Surrogate-model predictions

Task: estimate the ML-HSE06 result for a B_C substitution next to interstitial F in 4H-SiC (remark: shallow levels aren't counted).
Answer: transition level above valence band (+2/+1) 0.33 eV

Task: estimate the ML-predicted HSE06 result for Ni replacing a Zr atom beside an In_Zr substitution in monoclinic ZrO2 [P21/c] (remark: shallow levels aren't counted).
Answer: thermodynamic +1/0 level above the valence band 0.63 eV